Estimated by a model fitted to DFT

Crystal; Functional; Remark; W_sep [J/m2]
cubic ThRh3 (111) on an orthorhombic CaSO4 (010) substrate; ML-predicted r2SCAN+rVV10; this method failed a lab check: work of separation; 0.7
F-43m AlP(110) on R-3m Ba3P2O8(0001); ML-predicted r2SCAN+rVV10; -; 0.4
I41md NbAs(101) on P213 CoSi(111); ML-predicted r2SCAN+rVV10; -; 3.3
Fm-3m InTe(100) on P-6m2 WC(10-10); ML-predicted r2SCAN+rVV10; -; 1.1
cubic Ta (110) on a monoclinic ZrTe3 (10-1) substrate; ML-predicted r2SCAN+rVV10; -; 2.4
monoclinic Ta2Se3 (10-1) on a cubic Co2MnAl (110) substrate; ML-predicted r2SCAN+rVV10; -; 1.3
tetragonal TiAl3 (001) on an orthorhombic BaTiO3 (100) substrate; ML-predicted r2SCAN+rVV10; this method failed a lab check: work of separation; 2
Pnma GdAlO3(001) on Pcca BiGaO3(001); ML-predicted r2SCAN+rVV10; -; 1.7
Os (0001)/baddeleyite-type ZrO2 (−111) interface; ML-predicted r2SCAN+rVV10; this method failed a lab check: a work of adhesion's change between two substrates; 1.6
Fm-3m Co(110) on I4/mcm Mo5Ge3(110); ML-predicted r2SCAN+rVV10; -; 4.5
orthorhombic CaBr2 (110) on a hexagonal BN (0001) substrate; ML-predicted r2SCAN+rVV10; -; 0.2
Fm-3m Rh2P(100) on Fd-3m LaMg2(100); ML-predicted r2SCAN+rVV10; -; 4